Estimates from a network trained on simulations (not calculations).

ML-DFT-r2SCAN run on Sc5Ca2In4 (Pbam) finished: cohesive energy = 3.5 eV/atom